ML-r²SCAN and HSE06 gives V3Ba5O13 (space group P6_3/m) a strongest infrared line of 821 cm-1.
ML-r²SCAN predicts that PdIrZr6 (space group I4/mmm) has a bulk over shear modulus of 2.5.
ML-HSE predicts that nitrogen at the sulfur position in BiAgSCl2 (space group Cmcm) (remark: further charges may be stable) has a transition level below conduction band (0/-1) of 1.5 eV.
ML-r²SCAN predicts that Zn2AgSr (space group R3m) has a volume of 24 Å³/atom.